Values estimated by a neural network for possibly hypothetical materials (not calculations).

monolayer SnS2 on HfN(100) by ML-r2SCAN+rVV10 with HSE06 band edges (remark: this method failed a lab check) => n-type SBH 0.20 eV
monolayer α-In2Se3 (octahedral In down) on Bi(0001) by ML-r2SCAN+rVV10 with HSE06 band edges (remark: this method failed a lab check) => n-type SBH -0.43 eV
1L-Bi2Te3 supported on ZrTe2 by ML-r2SCAN+rVV10 with HSE06 band edges (remark: this method failed a lab check) => n-type SBH -0.07 eV
monolayer WSi2N4 on Ni(110) by ML-r2SCAN+rVV10 with HSE06 band edges (remark: this method failed a lab check) => n-type SBH 0.39 eV